The following values are all machine-learning estimates of the named functional's results, rather than calculations or measurements. Some random noise has been added.

Turning to a complex of a substitutional Ba impurity at the Si site and a Nb interstitial defect in β-trisilicon tetranitride, the ML-hybrid DFT (HSE06) complex binding energy (neutral defects, positive = bound) amounts to about 8.2 eV.
Checked the ML-hybrid DFT (HSE06) pair binding energy (energy of the isolated neutral defects minus that of the neutral pair) for a single B adatom and an adsorbed Ti atom on neighbouring sites in 1L-MoS2 and got 3.7 eV.
With exchange and correlation described by ML-hybrid DFT (HSE06), the binding energy Eb (positive if bound) for neutral pair from neutral constituents for Be substituting for Cd complexed with Na substituting for Cd in cubic CdTe is 0.98 eV.
Using ML-hybrid DFT (HSE06), we find that the pairing energy (neutral defects, isolated defects minus complex) for the (Si$_{\mathrm{As}}$–Ni$_{\mathrm{Ga}}$) defect complex in zinc-blende gallium monoarsenide (F$\bar{4}$3m, #216) is -0.2 eV.
If ML-hybrid DFT (HSE06) is used for V_N-Sb_Al in wurtzite aluminum nitride, the resulting E_b (neutral defects, > 0 is attractive) is 2.74 eV.
This section concerns the Cl–Fe complex (Cl(As)–Fe(i)) in CuAu-type In0.5Ga0.5As (long-range-ordered alloy), whose association energy (positive if bound) for neutral pair from neutral constituents in ML-hybrid DFT (HSE06) is about 0.6 eV.
Note on interstitial Ag next to interstitial vanadium in wurtzite AlN (P63mc): complex binding energy (positive means attraction) for neutral pair from neutral constituents with ML-hybrid DFT (HSE06) is 1.7 eV.
For the pairing energy (neutral pair from neutral constituents, isolated defects minus complex) of the (Vac_Si + Co_i) complex in 3C-SiC, ML-hybrid DFT (HSE06) yields 6.8 eV.
If you need the binding energy of the complex (neutral pair from neutral constituents, energy released on pairing) for H on N's site next to Si on B's site in h-BN (P63/mmc), ML-hybrid DFT (HSE06) gives about 5.5 eV.
